| formula | space group | theory | result |
|---|---|---|---|
| RhPd (001) | P4/mmm | an ML model of the study of adsorption in HSE06+D4 (starting from r2SCAN's structures) | adsorption energy E_ads of CO calculated using HSE06 with the D4 dispersion correction -1.99 eV |
| BaCaSe12I4 (100) | P2_1/c | ML-r2SCAN | r2SCAN-calculated adsorption energy E_ads for CH3 1.16 eV |